| formula | space group | theory | remark | result |
|---|---|---|---|---|
| Si12H16ClN3O2S | #2 | ML-r2SCAN+rVV10 | - | effective hole mass 5.9 mₑ |
| InAs0.9375P0.0625/GaAs0.1875Sb0.8125 on In0.4375Ga0.5625As(001) | - | ML-HSE06 + spin-orbit coupling | this method failed a lab check | conduction-band offset (GaAs0.1875Sb0.8125 minus InAs0.9375P0.0625) 0.85 eV |